Estimated by a model fitted to DFT

film of rhombohedral ZnTiO3(10-14) on cubic HfO2(110) by ML-predicted r2SCAN+rVV10 => work per unit area to separate the interface into two free surfaces 1.93 J/m2
film of tetragonal SrHCl(001) on t-ZrO2(001) by ML-predicted r2SCAN+rVV10 => work per unit area to separate the interface into two free surfaces 0.26 J/m2
film of orthorhombic InPO4(112) on tetragonal NiSi3P4(100) by ML-predicted r2SCAN+rVV10 => work per unit area to separate the interface into two free surfaces 0.73 J/m2
Pnnm Pd2B(101) on Pbcn Rh2O3(100) by ML-predicted r2SCAN+rVV10 (remark: this method failed a lab check: work of separation) => work per unit area to separate the interface into two free surfaces 2.63 J/m2
film of hexagonal Ru(0001) on hexagonal TaSi2(10-11) by ML-predicted r2SCAN+rVV10 => work per unit area to separate the interface into two free surfaces 4.48 J/m2
film of CsCl-type PrMg(100) on cubic GaP(110) by ML-predicted r2SCAN+rVV10 (remark: this method failed a lab check: work of separation) => work per unit area to separate the interface into two free surfaces 2.18 J/m2
film of α-Th(111) on cubic Na2S(110) by ML-predicted r2SCAN+rVV10 (remark: this method failed a lab check: work of separation) => work per unit area to separate the interface into two free surfaces 0.79 J/m2
Fe(110)/MgB-ended MgB2(10−14) by ML-predicted r2SCAN+rVV10 (remark: this method has passed no lab check, and failed one on pairs that react) => reversible work per unit area to separate the interface into two free surfaces 3.44 J/m2
I-42d CuInTe2(001) on Cmcm SnSe(010) by ML-predicted r2SCAN+rVV10 => work per unit area to separate the interface into two free surfaces 0.3 J/m2
P63/mmc WS2(0001) on Pnma CaTiO3(100) by ML-predicted r2SCAN+rVV10 => work per unit area to separate the interface into two free surfaces 0.3 J/m2
film of rhombohedral KDyS2(10-14) on orthorhombic LaAsTe(001) by ML-predicted r2SCAN+rVV10 => work per unit area to separate the interface into two free surfaces 0.76 J/m2
film of hexagonal Sc5Si3(10-10) on tetragonal CuAl2(101) by ML-predicted r2SCAN+rVV10 => work per unit area to separate the interface into two free surfaces 2.83 J/m2
Fd-3m LaMg2(100) on Fm-3m ThP(100) by ML-predicted r2SCAN+rVV10 => work per unit area to separate the interface into two free surfaces 1.33 J/m2
film of bct In(110) on tetragonal Zr2Ni(211) by ML-predicted r2SCAN+rVV10 => work per unit area to separate the interface into two free surfaces 2.61 J/m2
film of rhombohedral MoS2(0001) on orthorhombic GdScO3(100) by ML-predicted r2SCAN+rVV10 => work per unit area to separate the interface into two free surfaces 0.46 J/m2
film of cubic ScAl3(110) on cubic MgAl2O4(110) by ML-predicted r2SCAN+rVV10 (remark: this method failed a lab check: work of separation) => work per unit area to separate the interface into two free surfaces 1.68 J/m2
film of rhombohedral perovskite LaCuO3(01-12) on cubic SiGe(110) by ML-predicted r2SCAN+rVV10 (remark: this method failed a lab check: work of separation) => work per unit area to separate the interface into two free surfaces 4 J/m2
film of hexagonal Mg(0001) on tetragonal TiGa3(101) by ML-predicted r2SCAN+rVV10 => work per unit area to separate the interface into two free surfaces 1.8 J/m2
Pnma SrHfO3(001) on Fm-3m PbS(110) by ML-predicted r2SCAN+rVV10 => work per unit area to separate the interface into two free surfaces 1.13 J/m2
film of α-Li2O(111) on trigonal SnS2(0001) by ML-predicted r2SCAN+rVV10 => work per unit area to separate the interface into two free surfaces 0.34 J/m2
P63/mcm Sc5Si3(0001) on F-43m ZnSe(111)B by ML-predicted r2SCAN+rVV10 (remark: this method failed a lab check: work of separation) => work per unit area to separate the interface into two free surfaces 2.04 J/m2
film of CaF2-type NiSi2(110) on monoclinic ZnAs2(100) by ML-predicted r2SCAN+rVV10 (remark: this method failed a lab check: work of separation) => work per unit area to separate the interface into two free surfaces 0.9 J/m2
film of cubic Ar(111) on rhombohedral AlF3(0001) by ML-predicted r2SCAN+rVV10 => work per unit area to separate the interface into two free surfaces 0.2 J/m2
film of rutile-type RuO2(100) on cubic BaMoO3(100) by ML-predicted r2SCAN+rVV10 => work per unit area to separate the interface into two free surfaces 1.99 J/m2
film of hexagonal Mg(10-10) on rhombohedral PdCoO2(0001) by ML-predicted r2SCAN+rVV10 => work per unit area to separate the interface into two free surfaces 4.57 J/m2
film of CrB-type NiB(110) on body-centered cubic Mo(111) by ML-predicted r2SCAN+rVV10 => work per unit area to separate the interface into two free surfaces 4.94 J/m2
film of proustite Ag3AsS3(11-20) on TiO2(110) (P4_2/mnm) by ML-predicted r2SCAN+rVV10 => work per unit area to separate the interface into two free surfaces 0.58 J/m2
Tl(0001)/ReO3(110) by ML-predicted r2SCAN+rVV10 (remark: this method has passed no lab check, and failed one on pairs that react) => reversible work per unit area to separate the interface into two free surfaces 0.72 J/m2
Pm-3n Cr3Si(111) on Fm-3m PbF2(111) by ML-predicted r2SCAN+rVV10 (remark: this method failed a lab check: work of separation) => work per unit area to separate the interface into two free surfaces 1.65 J/m2
R-3m NaN3(11-20) on Pm-3m CsCl(110) by ML-predicted r2SCAN+rVV10 => work per unit area to separate the interface into two free surfaces 0.45 J/m2
film of tetragonal BaTiO3(100) on rhombohedral CaUO4(01-12) by ML-predicted r2SCAN+rVV10 => work per unit area to separate the interface into two free surfaces 1.01 J/m2
film of tetragonal InBi(001) on tetragonal InGaSb2(100) [zincblende (110)] by ML-predicted r2SCAN+rVV10 (remark: this method failed a lab check: work of separation) => work per unit area to separate the interface into two free surfaces 0.42 J/m2